Surrogate-model predictions

At the estimated HSE06 hybrid DFT level, the lithium-tin pair (Li_In–Sn_In) in CuAu-I ordered In0.5Ga0.5As (an ordered alloy) shows a binding energy ((Li_In–Sn_In)⁻ from Li_In²⁻ + Sn_In⁺, energy cost of separating the pair) of 0.53 eV.
According to ML-estimated HSE06 hybrid DFT, the lanthanum-beryllium pair (La_Hf–Be_i) in m-hafnium oxide has a binding energy ((La_Hf–Be_i)⁺ from La_Hf⁻ + Be_i²⁺, energy cost of separating the pair) of 0.7 eV.
According to estimated HSE06 hybrid DFT, the boron-cobalt pair (B_Al–Co_i) in wurtzite aluminum nitride (P63mc, #186) has a binding energy (Fermi energy at the valence band edge, energy cost of separating the pair) of 0.66 eV.
According to estimated HSE06 hybrid DFT, Sc on Al's site next to interstitial Be in theta-Al2O3 (C2/m) has a binding energy (Fermi energy at mid-gap, energy cost of separating the pair) of 0.16 eV.
At the surrogate HSE06 hybrid DFT level, the boron-phosphorus pair (B_Si–P_O) in low quartz (silica) shows a binding energy ((B_Si–P_O)⁴⁺ from B_Si⁺ + P_O³⁺, energy cost of separating the pair) of 5.32 eV.
At the ML-predicted HSE06 hybrid DFT level, In on C's site next to interstitial N in 4H-SiC (P63mc) shows a binding energy ((In_C–N_i)²⁻ from In_C⁻ + N_i⁻, energy cost of separating the pair) of -0.37 eV.
At the surrogate HSE06 hybrid DFT level, Be on Ge's site next to Hf on Ge's site in α-quartz GeO2 (P3121) shows a binding energy ((Be_Ge–Hf_Ge)²⁻ from Be_Ge²⁻ + Hf_Ge⁰, energy cost of separating the pair) of 0.27 eV.
According to ML-predicted HSE06 hybrid DFT, the nitrogen-vacancy pair (N_B–v_B) in h-boron nitride (P63/mmc, #194) has a binding energy ((N_B–v_B)⁺ from N_B⁺ + v_B⁰, energy cost of separating the pair) of 2.27 eV.